compound; space group; functional; plasma frequency along the direction where it is lowest [eV]
AlTi3N; Cmcm; ML-r²SCAN; 2.0